Estimates, from a fitted model

ML-estimated Debye temperature [K]
LaGe<sub>2</sub>Sb<sub>4</sub>Rh: 240
ZrS<sub>2</sub>Ni<sub>2</sub>Pd<sub>2</sub>Ge<sub>4</sub>: 310
Mn2Al0.8CoSn0.2: 450
Ge(GaSe2)2 [I-4]: 220
EuP12Os4: 470
IrNiB<sub>4</sub>: 530
Fe<sub>3</sub>Tl<sub>2</sub>: 220
CuSb<sub>3</sub> [Pnma, no. 62]: 220
Bi0.8P0.2: 130
CuMnP<sub>2</sub>: 440
Ag<sub>0.75</sub>Fe<sub>0.25</sub>: 230
Ru<sub>4</sub>TiAs<sub>12</sub>: 380
SrGeAl<sub>0.3</sub>Ga<sub>0.7</sub>: 270
Mo<sub>5</sub>Si<sub>0.5</sub>P<sub>2.5</sub>: 450
AlNiFeZr: 430
ScGePd<sub>0.15</sub>Au<sub>0.85</sub>: 300
FeMg<sub>2</sub>La: 240
CrGaFe<sub>1.2</sub>Co<sub>0.8</sub>: 420
RhP: 410
Mn<sub>0.5</sub>Zn<sub>0.75</sub>Si: 480
CeSe2O2: 270
Ca8Sb3: 270
Ca<sub>2</sub>BaAs<sub>2</sub>: 250
AgAlI<sub>4</sub>O<sub>12</sub>: 250